# Machine-learning estimates (not first-principles results)

When neutral Vac_S in Co₃VSe₂S₂ [Cmm2] (S-rich growth conditions) is calculated with ML-r²SCAN+rVV10, the defect formation energy is 3.78 eV. We ran ML-r2SCAN on Ba₃Lu₃Bi₃SO₁₄ [C2/m] and found that its effective mass of a hole (m*h) is 1.96 m0. When the (10-12) surface of Ti5Sb [P6/mmm] is calculated with ML-r2SCAN, the vacuum work function is 3.70 eV. When NbSc [Fm-3m] is calculated with ML-PBEsol, the K0 is 99 GPa. We ran ML-r2SCAN on NiPtGe [Cccm] and found that its G is 51 GPa. We ran ML-HSE06+D3 on a neutral O vacancy in MoO2 [P63/mmc] (O-rich) and found that its defect formation energy is 4.32 eV. When Hf₄Si₆As₃W₃ [P4/n] is calculated with ML-r2SCAN, the K0 is 172 GPa. When a (110)-oriented ZrCo₄Si surface [F4̄3m] is calculated with ML-RPBE, the OH adsorption energy (RPBE) is -1.18 eV. We ran ML-r2SCAN on amorphous Se-Ge-Te (21 at.% Ge and 6 at.% Te, balance Se) (remark: a learned potential made the glass) and found that its static relative permittivity is 8.7. We ran ML-r²SCAN+rVV10 with HSE06 band edges on O_P in BeP₂ [I4₁/a] (Δμ at the growth limit of lowest defect ΔHf) (remark: further charges may be stable) and found that its ΔHf (EF = E_VBM + Eg/2) is 3.46 eV. We ran ML-r2SCAN on a (101)-oriented ThWC₂ surface [Pnma] and found that its E_surf is 2.06 J m-2. When a (101̄)-oriented Ca₂CrHfO₆ surface [P2₁/c] is calculated with ML-r²SCAN+U, the E_surf is 1.33 J m-2. We ran ML-r2SCAN on LiYSe2 [Cmme] and found that its ε_elec from r2SCAN is 6.07. When Mn3Ru [Immm] is calculated with ML-r2SCAN, the estimated electronic band gap is 0.00 eV. When Tl₂Se [Pnma] is calculated with ML-r²SCAN+rVV10 (remark: without LO-TO splitting), the maximum zone-center phonon frequency (no LO-TO splitting) is 133 cm-1. We ran an ML model of a dielectric-dependent hybrid+SOC on the LaₓBi₁₋ₓScO₃ (x = 0.5)/KₓNa₁₋ₓNbO₃ (x = 0.5) interface, coherently strained to (001)-oriented SrTiO₃ (remark: this method failed a lab check) and found that its conduction-band edge of K₀.₅Na₀.₅NbO₃ above that of La₀.₅Bi₀.₅ScO₃ is -1.64 eV.